Output of a DFT surrogate for real and hypothetical materials (not first-principles results).

Within ML-r2SCAN+rVV10 with HSE06 band edges, a cubic CrN(100)/cubic ZnGa<sub>2</sub>O<sub>4</sub>(100) junction, coincidence cell 2 is found to have a valence band step from ZnGa<sub>2</sub>O<sub>4</sub> to CrN of 2.83 eV.